Machine-learning estimates, not calculations

surrogate r2SCAN+rVV10 predicts that Sn (110) deposited on RbLuSe2 (10-14) (remark: this method failed a lab check: work of separation) has a work of separation of 0.45 J/m2. surrogate r2SCAN+rVV10 predicts that TiSi2 (001) [Fddd] deposited on Pd (110) has a work of separation of 4.25 J/m2. surrogate r2SCAN+rVV10 predicts that YRh2 (100) deposited on Cu2ZnGeS4 (001) (remark: this method failed a lab check: work of separation) has a work of separation of 2.45 J/m2. surrogate r2SCAN+rVV10 predicts that PtGe (011) deposited on PdTe (10-10) has a work of separation of 1.47 J/m2. surrogate r2SCAN+rVV10 predicts that SrTl (111) deposited on LiZnP (110) (remark: this method failed a lab check: work of separation) has a work of separation of 0.89 J/m2. surrogate r2SCAN+rVV10 gives P21/c MoO2(10-1) on Pm-3m YAg(110) a work of separation of 2.72 J/m2. surrogate r2SCAN+rVV10 gives V3Sn (111) deposited on SrO (100) (remark: this method failed a lab check: work of separation) a work of separation of 1.68 J/m2. surrogate r2SCAN+rVV10 predicts that Im-3m W(100) on P212121 BeO2H2(001) (remark: this method failed a lab check: work of separation) has a work of separation of 2.01 J/m2. surrogate r2SCAN+rVV10 predicts that PdCoO2 (01-12) deposited on Ag (110) has a work of separation of 1.54 J/m2. surrogate r2SCAN+rVV10 predicts that HfN (100) deposited on XeIF7 (001) (remark: this method failed a lab check: work of separation) has a work of separation of 4.17 J/m2. surrogate r2SCAN+rVV10 predicts that trigonal SiO2 (10-11) deposited on PbF2 (110) has a work of separation of 1.59 J/m2. surrogate r2SCAN+rVV10 gives Pb(111) on Ta2C(01−11) (anti-CdI2 structure) (remark: this method has passed no lab check, and failed one on pairs that react) a work of separation of 1.84 J/m2. surrogate r2SCAN+rVV10 gives Pd2Ge (11-21) deposited on OsSb2 (010) (remark: this method failed a lab check: work of separation) a work of separation of 1.97 J/m2. surrogate r2SCAN+rVV10 gives ScB2 (0001) deposited on YScO3 (100) (remark: this method failed a lab check: work of separation) a work of separation of 2.23 J/m2. surrogate r2SCAN+rVV10 gives Pm-3m LaCd(100) on R-3m RbErS2(10-11) (remark: this method failed a lab check: work of separation) a work of separation of 1.22 J/m2. surrogate r2SCAN+rVV10 predicts that WB2 (0001) deposited on hexagonal CdS (0001)A (remark: this method failed a lab check: work of separation) has a work of separation of 3.37 J/m2.